Output of a DFT surrogate for possibly hypothetical materials:

Crystal  Method  Remark  Result
amorphous Hf73Al15Ba12 oxynitride with 20% N  ML-r2SCAN+rVV10  a learned potential made the glass  volumetric mass density 8.24 g/cm^3
a-(Ta2O5)0.349(TiO2)0.45(Al2O3)0.202  ML-r2SCAN with HSE06's shift  a learned potential made the glass; this method failed a lab check  estimated E_Tauc 4.37 eV
Ti2Sb/Si(111)  ML-r2SCAN with HSE06 band edges  this method failed a lab check  electron barrier height 0.32 eV
I4/mmm TiAl3(001) on C2/m As2Te3(001)  ML-r2SCAN+rVV10 with HSE06 band edges  this method failed a lab check  electron barrier height 0.08 eV